## SrNpZrO6(0001) in P-31c
ML-r2SCAN results
IP: 4.44 eV

## PbSnS2(10-14) in R-3m
ML-r2SCAN+rVV10 results
IP: 4.21 eV

## TlSr2TaO6 in R-3, (10-10) surface
ML-r2SCAN results
IP: 4.97 eV

## NdZrB2CN3(10-12) in R32
ML-r2SCAN results
remark: 4f levels left out
IP: 3.63 eV